Rough figures, taken from calculations and perturbed at random

Calculations on the N_C-N_i pair in 4H-SiC with approximate HSE06 (remark: N_i can rearrange into a lower defect) yield a binding energy for all-neutral constituents of 2.85 eV.
Calculations on Pd interstitial carrying total charge 0 in GaP (zinc-blende) with approximate HSE06 yield a long-range migration barrier (in all three dimensions) of 0.06 eV.